The numbers that follow are not calculations or measurements: all are machine-learned estimates of what the specified method would give. Some random noise has been added.

Density functional theory with ML-estimated HSE06 puts the association energy (energy released on pairing, with all species neutral) for the V_Ce defect directly beside a single H atom replacing O in fluorite CeO2 at about 0.65 eV.
In the case of a vacancy left by a missing Y atom and H substituting for O on neighbouring sites in bixbyite Y2O3, the pair binding energy (neutral charge states, negative if unbound) from ML-estimated HSE06 is 2.3 eV.
The pair binding energy (energy of the isolated neutral defects minus that of the neutral pair) obtained with ML-estimated HSE06 for a pair of adjacent defects in bulk 2H-WSe2 comprising the Se vacancy and the Hf_W substitutional defect is 0.2 eV.
If ML-estimated HSE06 is used for a complex of one Pd atom in an interstitial position and one Sb atom in place of a host S atom at nearest-neighbour separation in bulk 2H-WS2, the resulting association energy (energy released on pairing, with all species neutral) is 1.0 eV.
Property: defect binding energy (pair and separate parts all uncharged, positive means bound); system: the Mo-on-W substitution paired with Sc at an interstitial site at nearest-neighbour distance in WS2 (P63/mmc); ML-estimated HSE06 value: 1.4 eV.
Next is Mo on the Ga sublattice and an empty N lattice site on neighbouring sites in GaN, where ML-estimated HSE06 puts the pair dissociation energy (energy needed to split the neutral pair into isolated neutral defects) at about 1.1 eV.
Entry for zircon, ZrSiO4 with Re at a site normally held by Zr sitting right next to Al at an interstitial site: ML-estimated HSE06 association energy (energy released on pairing, with all species neutral) = 5.3 eV.
With ML-estimated HSE06, the neutral complex binding energy for an interstitial C atom paired with a single H interstitial at nearest-neighbour distance in rutile SnO2 is 1.77 eV.
Based on ML-estimated HSE06, the pair binding strength (energy by which the neutral pair lies below its separate neutral constituents) for Ti at an interstitial site and one vanadium atom in an interstitial position in adjacent positions in the bixbyite In2O3 lattice is estimated at 0.09 eV.
The defect binding energy (pair and separate parts all uncharged, positive means bound) obtained with ML-estimated HSE06 for the Zr interstitial and substitutional Te on the O site side by side in Cu2O (Pn-3m) is 0.2 eV.
The value we adopt for the ML-estimated HSE06 defect-defect binding energy of a single Zr atom replacing Mo immediately neighbouring Ru at a site normally held by Mo in monolayer MoS2 (remark: all defects neutral) is about 1.1 eV.
Turning to H on the O sublattice paired with W substituting for Be at nearest-neighbour distance in BeO (P63mc), the ML-estimated HSE06 neutral-pair binding energy (positive when the pair is more stable than its separate neutral parts) amounts to 5.1 eV.
The neutral-pair binding energy obtained with ML-estimated HSE06 for a defect pair in rhombohedral LaAlO3 with the Se-on-O substitution next to the Mn_i defect is 0.18 eV.
